Cs15Ta3Cd7Pd7O34 (I-4) by ML-DFT-HSE06 -> estimated Eg 1.84 eV
1L GeSe contacted by NiAl(110) by ML-r2SCAN+rVV10 -> unrelaxed interfacial cleavage energy 1.50 J/m²
KPO4 (P4212) by ML-r2SCAN+rVV10 -> ΔHf -2.02 eV atom⁻¹
Ca(001) bonded to TaN-terminated TaN(11−21) (ε-TaN type) by ML-r2SCAN+rVV10 (remark: this method failed a lab check) -> work of separation 1.93 J/m²
Rb2NaInAs2 (Ibam) by ML-DFT-r2SCAN -> bulk modulus B0 21.4 GPa
(1 0 0)-oriented In2MgMnO6 surface (P-421m), from the bulk band edges by ML-r2SCAN+U -> ionization potential 7.07 eV
ScHf2Re (Cmcm) by ML-DFT-r2SCAN -> intraband plasma frequency 2.90 eV
ScMoO2 (P63/mmc) by ML-DFT-r2SCAN -> estimated Eg 0.00 eV
(11-23)-oriented La2Rh3Ga surface (R-3m) by ML-DFT-r2SCAN -> work function 3.13 eV
ScSe(100) on a RuTe2(110) substrate by ML-r2SCAN+rVV10 (remark: this method failed a lab check) -> work of separation 1.32 J/m²
FeNi/a-HfO2 gate stack by ML-DFT-r2SCAN (remark: a learned potential made the glass; this method failed a lab check) -> Φm,eff 4.26 eV
monolayer ZrNCl on Zn(0001) by ML-r2SCAN+rVV10 -> unrelaxed interfacial cleavage energy 0.31 J/m²
amorphous Al54Mo33Sr13 oxynitride with 20% N by ML-r2SCAN with HSE06's shift (remark: a learned potential made the glass; this method failed a lab check) -> estimated Eg (Tauc) 3.73 eV
LuBe2(GdO3)2(OH) (C2) by ML-r2SCAN+rVV10 -> estimated Eg 4.35 eV
(0 0 1)-oriented Be2SiON2 surface (C2), from the bulk band edges by ML-DFT-r2SCAN -> ionization potential 7.10 eV
Sr16Mg3Sc12Ga (Im-3m) by ML-DFT-r2SCAN -> estimated Eg 0.00 eV
U2Ta3TiAl6Ir3 (Cccm) by ML-DFT-r2SCAN -> intraband plasma frequency 1.91 eV
crystalline Ti3Nb on amorphous HfO2 with 7 O/nm² between them by ML-DFT-r2SCAN (remark: a learned potential made the glass) -> work of separation with slabs frozen at the interface geometry 3.44 J/m²
NbRh/ZnS(110) by ML-DFT-r2SCAN -> energy per unit interface area 0.77 J/m²
RuS2(100) on a La2TiO5(001) substrate by ML-r2SCAN+rVV10 (remark: this method failed a lab check) -> work of separation 0.93 J/m²
orthorhombic perovskite YInO3, Y–In exchange defect, charge: 0 by ML-DFT-r2SCAN -> energy cost of swapping two nearby atoms 0.89 eV
Sc6InS3 (P21/m), neutral Sc vacancy, Sc-rich by ML-r2SCAN+rVV10 -> formation energy E_f 1.17 eV
InNi/a-SiO2 gate stack by ML-DFT-r2SCAN (remark: a learned potential made the glass) -> work of separation with slabs frozen at the interface geometry 0.04 J/m²
Au(001) bonded to Ti-terminated Mn5Si3-type Ti5Si3(0001) by ML-r2SCAN+rVV10 (remark: this method failed a lab check) -> work of separation 3.50 J/m²
CuPd(110) bonded to orthorhombic perovskite-type LaGaO3(120) by ML-r2SCAN+rVV10 (remark: this method failed a lab check) -> work of separation 1.35 J/m²
Rh2TeSBr2 (Cm) by ML-r2SCAN+rVV10 -> effective mass (holes) 1.49 mₑ
Y2IrBi (P63/mmc) by ML-DFT-r2SCAN -> intraband plasma frequency 3.12 eV
Cs2CuF5 (Imm2) by ML-DFT-r2SCAN -> effective mass (holes) 16.8 mₑ
Ag2ZnSiS4 (Pc), Ag on Zn's site by ML-DD-RSH-CAM (remark: further charges may be stable) -> trap level Et − Ev (0/-1) 0.83 eV
(1 1 0)-oriented Y3Mo3N surface (C2/m) by ML-DFT-PBEsol -> work function 3.02 eV
H30C19Br2N4O10 (Pmn21) by ML-DFT-HSE06 -> high-frequency relative permittivity 2.57
Pb2CdBr6 (P-3) by ML-r2SCAN+rVV10 -> shear modulus 8.0 GPa